Surrogate-model predictions

{"compound": "Ba2Nb5O9(001)/molybdenum monocarbide (10-10)", "method": "ML-predicted r²SCAN+rVV10", "work of separation [J/m^2]": 3.11}
{"compound": "niobium(110)/scandium arsenide (100)", "method": "ML-predicted r²SCAN+rVV10", "work of separation [J/m^2]": 2.92}
{"compound": "P21/m V2O5(001) on R-3m KPrS2(0001)", "method": "ML-predicted r²SCAN+rVV10", "work of separation [J/m^2]": 0.65}
{"compound": "Pm-3m HfRu(110) on Fm-3m Fe3Al(100)", "method": "ML-predicted r²SCAN+rVV10", "work of separation [J/m^2]": 3.68}
{"compound": "argon(100)/Ca3VN3(100)", "method": "ML-predicted r²SCAN+rVV10", "work of separation [J/m^2]": 0.16}
{"compound": "NdPt2(100)/pentatitanium trisilicide (10-10)", "method": "ML-predicted r²SCAN+rVV10", "work of separation [J/m^2]": 3.85}
{"compound": "tin monoxide (001)/sodium hydride (100)", "method": "ML-predicted r²SCAN+rVV10", "work of separation [J/m^2]": 0.17}
{"compound": "lead chloride (101)/RbTbS2(10-14)", "method": "ML-predicted r²SCAN+rVV10", "work of separation [J/m^2]": 0.49}
{"compound": "Ta3Al2C(100)/thallium tetrafluoroaluminate (001)", "method": "ML-predicted r²SCAN+rVV10", "remark": "this method failed a lab check: work of separation", "work of separation [J/m^2]": 1.01}
{"compound": "Bi4Se3(0001)/beryllium diphosphide (110)", "method": "ML-predicted r²SCAN+rVV10", "remark": "this method failed a lab check: work of separation", "work of separation [J/m^2]": 0.34}
{"compound": "YAg(111)/cubic lanthanum(111)", "method": "ML-predicted r²SCAN+rVV10", "work of separation [J/m^2]": 1.93}
{"compound": "YNiSb(110)/lutetium orthovanadate (100)", "method": "ML-predicted r²SCAN+rVV10", "work of separation [J/m^2]": 1.48}
{"compound": "Fd-3m Ge(110) on Cm ScAl3N4(010) [wurtzite (11-20)]", "method": "ML-predicted r²SCAN+rVV10", "work of separation [J/m^2]": 1.64}
{"compound": "NiMnSb(111)/lead(II) oxide (100)", "method": "ML-predicted r²SCAN+rVV10", "remark": "this method failed a lab check: work of separation", "work of separation [J/m^2]": 1.03}
{"compound": "P-3m1 PtSe2(0001) on Pnnm Pd2B(010)", "method": "ML-predicted r²SCAN+rVV10", "work of separation [J/m^2]": 1.17}
{"compound": "manganese telluride (0001)/platinum disulfide (0001)", "method": "ML-predicted r²SCAN+rVV10", "work of separation [J/m^2]": 0.24}
{"compound": "erbium(0001)/lanthanum oxyfluoride (101)", "method": "ML-predicted r²SCAN+rVV10", "remark": "this method failed a lab check: work of separation", "work of separation [J/m^2]": 1.42}
{"compound": "V3B4(001)/Sr2In2O5(100)", "method": "ML-predicted r²SCAN+rVV10", "remark": "this method failed a lab check: work of separation", "work of separation [J/m^2]": 2.94}
{"compound": "cobalt(II) oxide (100)/SrN6(001)", "method": "ML-predicted r²SCAN+rVV10", "work of separation [J/m^2]": 0.75}
{"compound": "I4/mcm CuAl2(211) on I-42d CuBS2(101)", "method": "ML-predicted r²SCAN+rVV10", "remark": "this method failed a lab check: work of separation", "work of separation [J/m^2]": 1.76}
{"compound": "P63/mmc Tc(0001) on P-3m1 Sc2C(0001)", "method": "ML-predicted r²SCAN+rVV10", "work of separation [J/m^2]": 3.88}
{"compound": "YNi2(110)/ruthenium(10-11)", "method": "ML-predicted r²SCAN+rVV10", "work of separation [J/m^2]": 4.62}
{"compound": "Cr5B3(001)/Ti6Ge5(010)", "method": "ML-predicted r²SCAN+rVV10", "work of separation [J/m^2]": 4.87}
{"compound": "Fd-3m Ge(100) on I-43m Li3NbO4(100)", "method": "ML-predicted r²SCAN+rVV10", "work of separation [J/m^2]": 0.49}
{"compound": "Cu15Si4(110)/chromium sulfide bromide (001)", "method": "ML-predicted r²SCAN+rVV10", "remark": "this method failed a lab check: work of separation", "work of separation [J/m^2]": 0.44}
{"compound": "Pd7Se2(10-1)/SRO(010)", "method": "ML-predicted r²SCAN+rVV10", "work of separation [J/m^2]": 1.97}
{"compound": "Ba2Nb5O9(001)/PrMg2(110)", "method": "ML-predicted r²SCAN+rVV10", "work of separation [J/m^2]": 1.96}
{"compound": "tantalum hemicarbide (10-10)/titanium carbide (100)", "method": "ML-predicted r²SCAN+rVV10", "work of separation [J/m^2]": 4.64}
{"compound": "nickel(111) bonded to lanthanum oxyorthosilicate (100) (X1 oxyorthosilicate structure)", "method": "ML-predicted r²SCAN+rVV10", "remark": "this method failed a lab check: a work of adhesion's change between two substrates", "work of separation [J/m^2]": 1.22}
{"compound": "potassium(110)/zirconium monotelluride (10-10)", "method": "ML-predicted r²SCAN+rVV10", "work of separation [J/m^2]": 0.79}
{"compound": "tantalum diarsenide (20-1)/RuIn3(001)", "method": "ML-predicted r²SCAN+rVV10", "remark": "this method failed a lab check: work of separation", "work of separation [J/m^2]": 1.47}
{"compound": "P6/mmm ScB2(0001) on Pm-3m CuAu3(111)", "method": "ML-predicted r²SCAN+rVV10", "work of separation [J/m^2]": 3.62}